| Formula | Symmetry | System | Theory | Remark | Result |
|---|---|---|---|---|---|
| VSrH5 | P21/c, No. 14 | (010) face, from the bulk band edges | ML-r2SCAN+U | - | ionization energy 3.9 eV |
| amorphous Ta68Sr18Hf14 oxynitride with 48% N | - | - | ML-r2SCAN+rVV10 | a learned potential made the glass | Young's modulus 117 GPa |
| rhombohedral Al2O3(0001) on top of trigonal CaMg2Sb2(0001), lattice match 2 | - | - | ML-r2SCAN+rVV10 with HSE06 band edges | - | valence band discontinuity ΔEv (positive if higher in Al2O3) -4.7 eV |
| Ta8AlGaC8 | P222 | (011) surface | ML-RPBE | - | OH adsorption energy (RPBE) -1.3 eV |
| cubic MgPd(110)/trigonal La2O2Se(0001) interface | - | - | ML-r2SCAN+rVV10 with HSE06 band edges | this method failed a lab check | Schottky barrier to the conduction band 1.2 eV |
| Hf2GdNaN4 | Pca21, No. 29 | - | ML-HSE06 | - | predicted VBM–CBM gap 1.7 eV |
| Br2Cl3F5 | Cmcm | - | ML-HSE06+D3 | - | predicted VBM–CBM gap 2.8 eV |
| GaZn5Mg6 | Immm, No. 71 | - | ML-r2SCAN | - | enthalpy of formation -0.1 eV/atom |
| monolayer MoSe2 on Cd(10-10) | - | - | ML-r2SCAN+rVV10 | - | work of adhesion W_adh for rigid separation 0.4 J m⁻² |
| K2Mg10Ni5AsO19 | Cm | - | ML-r2SCAN+U | - | enthalpy of formation -2.1 eV/atom |
| Sn0.24Ge0.24Te0.44Se0.08 glass | - | - | ML-r2SCAN+rVV10 | a learned potential made the glass | mass density ρm 5.7 g/cm³ |
| lead titanate (PbTiO3) | Pcca, No. 54 | - | ML-G0W0 with spin-orbit coupling | - | predicted VBM–CBM gap 4.1 eV |
| ZnS0.1875Te0.8125/In0.375Ga0.625P on InAs0.25P0.75(001) | - | - | ML-HSE06 + SOC | this method failed a lab check | valence band discontinuity ΔEv (positive if higher in ZnS0.1875Te0.8125) 0.0 eV |
| body-centered cubic aluminum | - | dilute La solute | ML-r2SCAN | - | ΔH_sol (elemental solute reference) 0.3 eV |
| Zn4Ta2O9 | P-3c1 | at 300 K | ML-r2SCAN | - | lattice thermal conductivity without isotope scattering 3.1 W/m-K |
| monolayer phosphorene on Ni(100) | - | - | ML-r2SCAN+rVV10 | - | work of adhesion W_adh for rigid separation 4.2 J m⁻² |
| ScZrHfLa3Ba3 | Pnma, No. 62 | - | ML-r2SCAN | - | plasma energy 1.7 eV |
| 1L-PdSe2 in contact with CoSi2(111) | - | - | ML-r2SCAN+rVV10 with HSE06 band edges | this method failed a lab check | Schottky barrier to the conduction band 1.0 eV |
| V4SnSe8 | I-4m2, No. 119 | Sn and V on each other's sites, charge: 0 | ML-r2SCAN | - | formation energy of a close antisite pair 1.4 eV |
| YInCu | P4/nmm | (001) surface | an ML model of the study of adsorption in HSE06+D4 (starting from r2SCAN's structures) | - | ΔE_ads of H (HSE06-D4) -0.4 eV |
| BiAg5Ge | P4/mmm, No. 123 | - | ML-r2SCAN | - | plasma energy 6.1 eV |
| Mg3In2F8 | C2/m | - | ML-r2SCAN+rVV10 | - | enthalpy of formation -3.1 eV/atom |
| orthorhombic Te2SO7(010) on top of hexagonal LaSeF(0001) | - | - | ML-r2SCAN+rVV10 with HSE06 band edges | - | valence band discontinuity ΔEv (positive if higher in Te2SO7) -4.0 eV |
| SbIr2Zn | P63/mmc | - | ML-r2SCAN | - | enthalpy of formation -0.1 eV/atom |
| silicon lanthanum boron oxynitride glass (La/(Si+La+B) = 0.17, B/(Si+La+B) = 0.04, N/(N+O) = 0.29) | - | - | ML-r2SCAN+rVV10 | a learned potential made the glass | mass density ρm 3.3 g/cm³ |
| 1L-GeSe in contact with Pt3Sn(111) | - | - | ML-r2SCAN+rVV10 with HSE06 band edges | this method failed a lab check | Schottky barrier to the conduction band 1.1 eV |
| GaP0.4375As0.5625/GaP interface (substrate: AlAs(001)) | - | - | ML-HSE06 + SOC | this method failed a lab check | valence band discontinuity ΔEv (positive if higher in GaAs0.5625P0.4375) 0.2 eV |
| AgYTe2 | P-421m, No. 113 | substitutional Sc on the Y site | ML-r2SCAN+rVV10 with HSE06 band edges | further charges may be stable | acceptor ionization energy (0/−) 1.5 eV |
| tetragonal NiSi3P4(102) on top of monoclinic AlNbO4(110) | - | - | ML-r2SCAN+rVV10 with HSE06 band edges | - | valence band discontinuity ΔEv (positive if higher in NiSi3P4) 3.9 eV |
| NiZn4O5 | P21212, No. 18 | (011) face | ML-r2SCAN+U | - | ionization energy 5.6 eV |
| Ba2Ga3Al5 | P-4m2 | - | ML-r2SCAN | - | plasma energy 3.7 eV |
| Sn0.08Ge0.08Se0.1S0.74 glass | - | - | ML-r2SCAN+rVV10 | a learned potential made the glass | mass density ρm 2.8 g/cm³ |